Q: What does ML-r2SCAN give for Ti2Pt2AlSb (I-42d)?
A: The highest polar longitudinal frequency is 320 cm-1.